# Values estimated by a neural network for materials that may not exist

formula	method	remark	estimated Tauc-plot optical bandgap [eV]
Te28.5Sc5.8O65.7 glass	ML-r2SCAN with HSE06's shift	a learned potential made the glass; this method failed a lab check	3.64
amorphous Ir oxynitride with 37% N	ML-r2SCAN with HSE06's shift	a learned potential made the glass; this method failed a lab check	2.83
amorphous Hf56Sc23Si21 oxide	ML-r2SCAN with HSE06's shift	a learned potential made the glass; this method failed a lab check	5.67
Sn21.2W7.4Zn3.5O67.9 glass	ML-r2SCAN with HSE06's shift	a learned potential made the glass; this method failed a lab check	3.36